## Sr4PBr5 in C2/m
ML-r2SCAN+rVV10 shifted to the HSE06 gap results
birefringence (λ = 589 nm): 0.054

## BaCoP2O7 in C2
ML-r2SCAN+U shifted to the HSE06 gap results
birefringence (λ = 589 nm): 0.026